VNiPd2 (Ama2) by ML-r²SCAN => DOS at the Fermi level (SOC included) 0.75 per eV per atom
C18H16S2 (C2/m), S self-interstitial, in the growth that favours it most by ML-r²SCAN+rVV10 with HSE06 band edges (remark: further charges may be stable) => E_form at the VBM (q = +2) 1.37 eV
Xe(100) [Fm-3m] with a Sb2Te3(0001) [R-3m] overlayer by ML-r²SCAN+rVV10 => interface dipole 0.13 eV
non-crystalline In0.43Zn0.22Ga0.21Sn0.14O1.46 by ML-r²SCAN+rVV10 (remark: a learned potential made the glass) => average cation coordination number 5.17